Estimated by a model fitted to DFT

According to estimated r²SCAN+rVV10, the tetragonal MnPt(001)/tetragonal Ba2ZrO4(001) interface (remark: this method failed a lab check: work of separation) has an ideal work of separation of 1.2 J m-2. At the estimated r²SCAN+rVV10 level, the cubic C(110)/orthorhombic Rh2S3(010) interface shows an ideal work of separation of 2.9 J m-2. At the estimated r²SCAN+rVV10 level, P21/m ZrSe3(001) on C2/m Zn2V2O7(021) shows an ideal work of separation of 0.2 J m-2. At the estimated r²SCAN+rVV10 level, the rhombohedral Bi4Se3(0001)/hexagonal Si3N4(10-10) interface (remark: this method failed a lab check: work of separation) shows an ideal work of separation of 1 J m-2. According to estimated r²SCAN+rVV10, the cubic PaIr3(110)/tetragonal ZnSnP2(101) interface (remark: this method failed a lab check: work of separation) has an ideal work of separation of 3.3 J m-2. According to estimated r²SCAN+rVV10, P21/c ZnAs2(100) on P-43m Cu3NbSe4(100) has an ideal work of separation of 0.7 J m-2. According to estimated r²SCAN+rVV10, the hexagonal La(0001)/cubic Li2O(111) interface (remark: this method failed a lab check: work of separation) has an ideal work of separation of 0.5 J m-2. According to estimated r²SCAN+rVV10, the hexagonal Mg(10-10)/cubic Ge(100) interface (remark: this method failed a lab check: work of separation) has an ideal work of separation of 1.5 J m-2. At the estimated r²SCAN+rVV10 level, P6/mmm TiB2(10-12) on Fm-3m Ar(110) (remark: this method failed a lab check: work of separation) shows an ideal work of separation of 0.2 J m-2. At the estimated r²SCAN+rVV10 level, the cubic LuMg(110)/orthorhombic Ca3Ti2O7(110) interface (remark: this method failed a lab check: work of separation) shows an ideal work of separation of 1.8 J m-2. According to estimated r²SCAN+rVV10, the ReO3(110) (rhenium trioxide structure)/Mg(0001) interface (remark: this method has passed no lab check, and failed one on pairs that react) has an ideal work of separation of 2.2 J m-2. At the estimated r²SCAN+rVV10 level, C2/m Pt3Si(11-1) on Fm-3m AgBr(100) (remark: this method failed a lab check: work of separation) shows an ideal work of separation of 1.3 J m-2. According to estimated r²SCAN+rVV10, Cmcm Hf3AlN(001) on P21/m HfTe3(001) has an ideal work of separation of 2 J m-2. At the estimated r²SCAN+rVV10 level, Fd-3m ScNi2(100) on R-3c ScBO3(10-14) (remark: this method failed a lab check: work of separation) shows an ideal work of separation of 1.3 J m-2. According to estimated r²SCAN+rVV10, Cmce P(010) on Pbam Bi2Al4O9(010) has an ideal work of separation of 0.2 J m-2. According to estimated r²SCAN+rVV10, the cubic Au(110)/hexagonal SrP(10-10) interface (remark: this method failed a lab check: work of separation) has an ideal work of separation of 2.1 J m-2. At the estimated r²SCAN+rVV10 level, Ca(111) on LiTaO3(11−20) (lithium niobate structure) (remark: this method failed a lab check: a work of adhesion's change between two substrates) shows an ideal work of separation of 1.8 J m-2. According to estimated r²SCAN+rVV10, Pm-3m FeNi3(110) on Pm-3m AuZn(100) has an ideal work of separation of 3.7 J m-2. According to estimated r²SCAN+rVV10, the cubic Pd(111)/orthorhombic InSbS3(001) interface (remark: this method failed a lab check: work of separation) has an ideal work of separation of 1.7 J m-2. At the estimated r²SCAN+rVV10 level, the hexagonal TiSe(10-10)/tetragonal Nb21S8(100) interface shows an ideal work of separation of 1.9 J m-2. According to estimated r²SCAN+rVV10, the orthorhombic PtSi(011)/rhombohedral LiCoO2(10-14) interface (remark: this method failed a lab check: work of separation) has an ideal work of separation of 2.1 J m-2. At the estimated r²SCAN+rVV10 level, the tetragonal In(101)/orthorhombic TlAgTe(001) interface (remark: this method failed a lab check: work of separation) shows an ideal work of separation of 0.8 J m-2. According to estimated r²SCAN+rVV10, the orthorhombic Ir3Si4(100)/tetragonal RuO2(100) interface has an ideal work of separation of 2.9 J m-2. At the estimated r²SCAN+rVV10 level, the hexagonal Cr2AlC(0001)/orthorhombic AlO2H(100) interface (remark: this method failed a lab check: work of separation) shows an ideal work of separation of 0.8 J m-2. At the estimated r²SCAN+rVV10 level, the cubic InTe(111)/hexagonal Pt2B(0001) interface shows an ideal work of separation of 2.3 J m-2. According to estimated r²SCAN+rVV10, the hexagonal MoP(10-10)/tetragonal MgTa2O6(100) interface (remark: this method failed a lab check: work of separation) has an ideal work of separation of 0.6 J m-2. According to estimated r²SCAN+rVV10, the rhombohedral KSmS2(10-14)/tetragonal Cu2CdGeTe4(110) interface has an ideal work of separation of 0.5 J m-2. According to estimated r²SCAN+rVV10, the hexagonal Ta4AlC3(0001)/rhombohedral KBrO3(11-20) interface (remark: this method failed a lab check: work of separation) has an ideal work of separation of 6.6 J m-2. According to estimated r²SCAN+rVV10, the cubic Ag(111)/trigonal Ag2F(01-11) interface has an ideal work of separation of 1.7 J m-2. According to estimated r²SCAN+rVV10, the hexagonal ScB2(0001)/tetragonal MnPt(101) interface has an ideal work of separation of 4.6 J m-2. According to estimated r²SCAN+rVV10, the orthorhombic MoP2(010)/rhombohedral Sr2NI(10-11) interface (remark: this method failed a lab check: work of separation) has an ideal work of separation of 0.7 J m-2. According to estimated r²SCAN+rVV10, the hexagonal Sm(0001)/cubic Xe(111) interface (remark: this method failed a lab check: work of separation) has an ideal work of separation of 0.4 J m-2.